Estimated by a model fitted to DFT

## NiMnSb(100) (F-43m) deposited on Ni(111) (Fm-3m)
surrogate r2SCAN+rVV10 results
work of separation: 3.5 J/m²

## V8N(110) (P4_2/mnm) deposited on PtAs2(100) (Pa-3)
surrogate r2SCAN+rVV10 results
remark: this method failed a lab check: work of separation
work of separation: 3.86 J/m²

## Fm-3m Co2MnGe(111) on Fm-3m DyH2(111)
surrogate r2SCAN+rVV10 results
work of separation: 2.6 J/m²

## LaRh2(111) (Fd-3m) deposited on ScRh3(111) (Pm-3m)
surrogate r2SCAN+rVV10 results
work of separation: 3.56 J/m²

## BaBiO3(010) (C2/m) deposited on AlSb(110) (F-43m)
surrogate r2SCAN+rVV10 results
work of separation: 1.92 J/m²

## MgAg(111) (Pm-3m) deposited on PrH2(110) (Fm-3m)
surrogate r2SCAN+rVV10 results
work of separation: 1.39 J/m²

## Al(111) on BaWO4(101) (scheelite structure)
surrogate r2SCAN+rVV10 results
remark: this method failed a lab check: a work of adhesion's change between two substrates
work of separation: 0.58 J/m²

## ZnO(0001)B (P6_3mc) deposited on BAs(111)A (F-43m)
surrogate r2SCAN+rVV10 results
work of separation: 3.35 J/m²

## YCo5(0001) (P6/mmm) deposited on La2O2Se(0001) (P-3m1)
surrogate r2SCAN+rVV10 results
remark: this method failed a lab check: work of separation
work of separation: 1.38 J/m²

## P-31m Ta2N(0001) on P-421m BaTe3(101)
surrogate r2SCAN+rVV10 results
remark: this method failed a lab check: work of separation
work of separation: 2.91 J/m²

## Au(110) (Fm-3m) deposited on LuRh2(110) (Fd-3m)
surrogate r2SCAN+rVV10 results
work of separation: 3.61 J/m²

## Pd3Sn(100) (Pm-3m) deposited on ZrRh3(100) (Pm-3m)
surrogate r2SCAN+rVV10 results
work of separation: 4.94 J/m²

## La(100) (Fm-3m) deposited on Ir3Ge7(100) (Im-3m)
surrogate r2SCAN+rVV10 results
work of separation: 3.04 J/m²

## P63/mmc WB2(0001) on Fm-3m SrF2(111)
surrogate r2SCAN+rVV10 results
remark: this method failed a lab check: work of separation
work of separation: 0.72 J/m²

## AlN(10−10) (wurtzite structure)/Ca(111) interface
surrogate r2SCAN+rVV10 results
remark: this method failed its lab check
work of separation: 1.76 J/m²

## Cmcm YGe(010) on P63/mmc Ti2AlN(10-10)
surrogate r2SCAN+rVV10 results
work of separation: 1.58 J/m²